Surrogate-model predictions

Formula  Theory  Remark  Result
Cmcm CaAg(001) on Fd-3m LaPt2(110)  ML-r2SCAN+rVV10  -  work of separation (WoS) 2.23 J/m2
AlInP2(100) [zincblende (110)] on Dy2O2Te(103)  ML-r2SCAN+rVV10  -  work of separation (WoS) 1.01 J/m2
Ir3Si4(100) on MnPt(110)  ML-r2SCAN+rVV10  -  work of separation (WoS) 3.45 J/m2
Ni(001)/orthorhombic perovskite-structured CaSnO3(001) interface  ML-r2SCAN+rVV10  this method failed a lab check: a work of adhesion's change between two substrates  interfacial cleavage energy 2.19 J/m2
FeAl6(100) on SrS(100)  ML-r2SCAN+rVV10  this method failed a lab check: work of separation  work of separation (WoS) 0.63 J/m2
P63/mmc NiSb(10-11) on Fm-3m ScSe(100)  ML-r2SCAN+rVV10  -  work of separation (WoS) 1.76 J/m2
Im-3m Li(111) on P-6m2 GaSe(0001)  ML-r2SCAN+rVV10  this method failed a lab check: work of separation  work of separation (WoS) 0.63 J/m2
rhombohedral LaAlO3(10-14) on InNbO4(110)  ML-r2SCAN+rVV10  -  work of separation (WoS) 2.1 J/m2
Hf2S(10-12) on CaO2(001)  ML-r2SCAN+rVV10  this method failed a lab check: work of separation  work of separation (WoS) 7.19 J/m2
WN(0001) on TaRu(110)  ML-r2SCAN+rVV10  -  work of separation (WoS) 6.07 J/m2
I41/amd YSi2(103) on P4/mmm CoPt(001)  ML-r2SCAN+rVV10  -  work of separation (WoS) 4.92 J/m2
R-3m Bi3Se4(0001) on Pm-3m HfIr3(111)  ML-r2SCAN+rVV10  -  work of separation (WoS) 2.2 J/m2
TiC(100) on LaRh2(110)  ML-r2SCAN+rVV10  -  work of separation (WoS) 2.7 J/m2
P21/c Co2Al9(101) on Fm-3m PbS(110)  ML-r2SCAN+rVV10  this method failed a lab check: work of separation  work of separation (WoS) 1.29 J/m2
GdSb(100) on ScNiBi(100)  ML-r2SCAN+rVV10  this method failed a lab check: work of separation  work of separation (WoS) 1.89 J/m2
Pnma SrNbO3(010) on P-6m2 MoC(10-10)  ML-r2SCAN+rVV10  -  work of separation (WoS) 3.24 J/m2
Pd3Sn(110) on SrAg5(0001)  ML-r2SCAN+rVV10  -  work of separation (WoS) 2.67 J/m2
Pm-3n Mo3Si(110) on P41212 SiO2(100)  ML-r2SCAN+rVV10  this method failed a lab check: work of separation  work of separation (WoS) 3.1 J/m2
LaYO3(100) on SrHfO3(001)  ML-r2SCAN+rVV10  -  work of separation (WoS) 2.85 J/m2
Ti8C5(01-12) on cubic NbN(100)  ML-r2SCAN+rVV10  -  work of separation (WoS) 4.51 J/m2
Mg3Sb2(0001) on RbTmS2(10-14)  ML-r2SCAN+rVV10  -  work of separation (WoS) 0.9 J/m2
VTc(111) on HoHg(100)  ML-r2SCAN+rVV10  -  work of separation (WoS) 3.73 J/m2
Ta2B(001) on PrH2(111)  ML-r2SCAN+rVV10  -  work of separation (WoS) 2.5 J/m2
Cmcm SrSn(010) on P-31m SrSb2O6(11-20)  ML-r2SCAN+rVV10  this method failed a lab check: work of separation  work of separation (WoS) 1.67 J/m2